Predictions of a model fitted to DFT for known or invented materials (not first-principles results)

GaSr$_{3}$P$_{3}$ (space group P-4m2) was studied in ML-r2SCAN+rVV10, where its formation energy equals -1.16 eV per atom.